Estimated by a model fitted to DFT

[ML-HSE06] zinc-blende ZnSe, Na in place of one Zn atom next to a Si_Se substitution (remark: shallow levels aren't counted): transition level above valence band (+3/+1) = 0.18 eV
[ML-estimated HSE06] MgO (Fm-3m), substitutional Ge on the Mg site with the Ga_Mg substitutional defect as its nearest neighbour (remark: shallow levels aren't counted): position of the +3/+1 level above the VBM = 3.84 eV
[estimated HSE06] polar orthorhombic HfO2, Na_Hf-Fe_i pair (remark: shallow levels aren't counted): E(+3/+1) − E_VBM = 0.7 eV
[ML-estimated HSE06] θ-Al2O3, Te_O-H_i complex (remark: shallow levels aren't counted): +3/+2 level relative to the VBM = 1.02 eV
[estimated HSE06] α-quartz SiO2, complex of substitutional C on the Si sublattice and an I_O substitution (remark: shallow levels aren't counted): ε(+1/0) above the valence band maximum = 5.55 eV
[ML-estimated HSE06] monoclinic ZrO2 (P21/c), O interstitial beside Re in place of one Zr atom (remark: shallow levels aren't counted): ε(+3/+1) − E_V = 1.72 eV
[estimated HSE06] bulk hexagonal BN, In in place of one B atom next to interstitial Ni (remark: shallow levels aren't counted): +1/0 level, VBM-referenced = 2.31 eV
[ML-HSE06] 3C-SiC, F-on-Si substitution next to one B atom in place of a host C atom (remark: shallow levels aren't counted): transition level above valence band (+1/0) = 1.19 eV